Cu(111)–tetragonal zirconia-structured ZrO₂(101) interface by ML-r²SCAN+rVV10 with HSE06 band edges -> n-type barrier height 1.67 eV
CaSnO₃/LaAl₀.₅Lu₀.₅O₃ heterojunction on a (001) SrTiO₃ substrate by an ML model of a dielectric-dependent hybrid+SOC (remark: this method failed a lab check) -> conduction band lineup (LaAl₀.₅Lu₀.₅O₃ measured from CaSnO₃) 2.52 eV
HgAg₂TeBr₂ (space group No. 36) by ML-r2SCAN -> ε_elec from r2SCAN 5.65
GaGeSe (space group No. 166) by ML-evGW0 -> predicted electronic band gap 1.28 eV